# Estimates from a network trained on simulations for possibly hypothetical materials (not calculations)

When Mg$_2$CoAl$_8$ in P4/mmm is calculated with ML-DFT (r2SCAN), the rigidity modulus is 52 GPa.